Estimates, from a fitted model

For each compound: ML-estimated Poisson's ratio; ML-estimated average volume per atom [Å^3]
Ni$_{4}$Sn$_{9.14}$Sb$_{2.86}$ = 0.30 21.8
Sn$_{0.6}$Ge$_{0.4}$ = 0.26 29.3
Ti$_{0.03}$Hf$_{0.97}$N$_{0.93}$ = 0.25 11.56
Ba$_{0.92}$Ni$_{4}$Si$_{4.7}$Sn$_{7.3}$ = 0.28 19.33
Ti$_{0.91}$Ga$_{0.09}$ = 0.31 17.20